crystal; functional; remark; result
IrLu on amorphous Al2O3 with 7 O/nm² between them; ML-r²SCAN; "a learned potential made the glass; this method failed a lab check"; effective work function 4.08 eV
amorphous S41Sb9Se50; ML-HSE; a learned potential made the glass; estimated gap without tail states 2.17 eV